Surrogate-model predictions for possibly hypothetical materials (not calculations):

We ran ML-DFT-HSE06 on BaMg7Ca56O64 in No. 8 and found that its estimated band gap is 5.23 eV.
When AuScS2 in No. 166 is calculated with ML-DFT-HSE06, the estimated band gap is 2.16 eV.
We ran ML-DFT-HSE06 on Hf7W(P2S7)8 in P1 and found that its estimated band gap is 1.45 eV.
We ran ML-DFT-HSE06 on La2ZnPtO6 in R-3 and found that its estimated band gap is 3.44 eV.
When RbSnBi in No. 186 is calculated with ML-DFT-HSE06, the estimated band gap is 0.29 eV.
When LiCaUF8 in C2 is calculated with ML-DFT-HSE06, the estimated band gap is 3.70 eV.
We ran ML-DFT-HSE06 on La2Sb2O7 in No. 1 and found that its estimated band gap is 3.12 eV.
We ran ML-DFT-HSE06 on Hf4Sc10MnCo2S16 in No. 11 and found that its estimated band gap is 0.00 eV.